{"formula": "Sc3Ti3Ir2RuRh3", "sg": "Pm", "xc": "ML-r²SCAN", "intensity reflection coefficient at 450 nm [%]": 48.3}
{"formula": "CsAsO2N2H4", "sg": "P4_32_12", "xc": "ML-r²SCAN", "elastic stiffness constant C66 [GPa]": 13.4}